Machine-learning estimates, not calculations

1. orthorhombic SiSe2(110) grown on orthorhombic BaZnOS(010): estimated r²SCAN+rVV10 work per unit area to separate the interface into two free surfaces 0.2 J m-2
2. Nb(110)/LaInO3(001) interface: estimated r²SCAN+rVV10 (remark: this method failed a lab check: a work of adhesion's change between two substrates) reversible work per unit area to separate the interface into two free surfaces 3.6 J m-2
3. hexagonal AuSn(10-11) grown on hexagonal Lu(0001): estimated r²SCAN+rVV10 work per unit area to separate the interface into two free surfaces 3.1 J m-2
4. tetragonal MoO2(101) grown on cubic LiGa(111): estimated r²SCAN+rVV10 work per unit area to separate the interface into two free surfaces 2.2 J m-2
5. hexagonal Ru(0001) grown on cubic ZrMo2(110): estimated r²SCAN+rVV10 work per unit area to separate the interface into two free surfaces 5.1 J m-2
6. Fm-3m HfC(100) on Pnma Pt2Ge3(201): estimated r²SCAN+rVV10 work per unit area to separate the interface into two free surfaces 2.3 J m-2
7. tetragonal IrO2(101) grown on orthorhombic InGaN2(100) [wurtzite (11-20)]: estimated r²SCAN+rVV10 (remark: this method failed a lab check: work of separation) work per unit area to separate the interface into two free surfaces 2.3 J m-2
8. orthorhombic GeS(100) grown on trigonal SrMg2Sb2(10-11): estimated r²SCAN+rVV10 work per unit area to separate the interface into two free surfaces 0.5 J m-2
9. cubic BP(110) grown on tetragonal MgTa2O6(100): estimated r²SCAN+rVV10 work per unit area to separate the interface into two free surfaces 2.7 J m-2
10. hexagonal Ti(10-11) grown on tetragonal TeO2(100): estimated r²SCAN+rVV10 (remark: this method failed a lab check: work of separation) work per unit area to separate the interface into two free surfaces 6.5 J m-2
11. tetragonal Mo5Si3(101) grown on orthorhombic AlInN2(010) [wurtzite (10-10)]: estimated r²SCAN+rVV10 (remark: this method failed a lab check: work of separation) work per unit area to separate the interface into two free surfaces 3 J m-2
12. cubic Ti3AlN(111) grown on cubic PdCu3(111): estimated r²SCAN+rVV10 work per unit area to separate the interface into two free surfaces 3.9 J m-2
13. Pm-3m CoAl(110) on I4/mcm V5Si3(110): estimated r²SCAN+rVV10 work per unit area to separate the interface into two free surfaces 4.4 J m-2
14. P-3m1 Ni2In3(10-10) on R32 Ni3Se2(10-11): estimated r²SCAN+rVV10 work per unit area to separate the interface into two free surfaces 1.4 J m-2
15. Fd-3m TiW(110) [bcc (110)] on P63/mmc Ru(10-10): estimated r²SCAN+rVV10 work per unit area to separate the interface into two free surfaces 5.9 J m-2
16. P63/mmc CuS(0001) on P63/mmc Zr2InN(10-10): estimated r²SCAN+rVV10 work per unit area to separate the interface into two free surfaces 2.1 J m-2
17. tetragonal Ba2CaWO6(101) grown on cubic CdS(110): estimated r²SCAN+rVV10 work per unit area to separate the interface into two free surfaces 0.9 J m-2
18. Sc(0001) on ZrO2(210) (polar orthorhombic hafnia structure): estimated r²SCAN+rVV10 (remark: this method failed a lab check: a work of adhesion's change between two substrates) reversible work per unit area to separate the interface into two free surfaces 2.2 J m-2
19. rhombohedral Ni3C(10-14) grown on tetragonal Pb2ZrTiO6(100) [perovskite (110)]: estimated r²SCAN+rVV10 (remark: this method failed a lab check: work of separation) work per unit area to separate the interface into two free surfaces 2 J m-2
20. cubic Mo3Ga(110) grown on orthorhombic Nb3B4(101): estimated r²SCAN+rVV10 work per unit area to separate the interface into two free surfaces 5 J m-2
21. cubic BAs(100) grown on trigonal Li2ZrF6(10-10): estimated r²SCAN+rVV10 work per unit area to separate the interface into two free surfaces 0.5 J m-2
22. rhombohedral Mo3Te4(01-12) grown on monoclinic ScTaO4(110): estimated r²SCAN+rVV10 (remark: this method failed a lab check: work of separation) work per unit area to separate the interface into two free surfaces 0.6 J m-2
23. cubic Ba3SnO(110) grown on cubic Ag2O(110): estimated r²SCAN+rVV10 (remark: this method failed a lab check: work of separation) work per unit area to separate the interface into two free surfaces 2.3 J m-2
24. Ca(111)/MgTiO3(10−14) interface: estimated r²SCAN+rVV10 (remark: this method failed a lab check: a work of adhesion's change between two substrates) reversible work per unit area to separate the interface into two free surfaces 1.3 J m-2